Sr9Cr4As (P63/mmc) by ML-DFT (r2SCAN) -> formation energy -0.05 eV/atom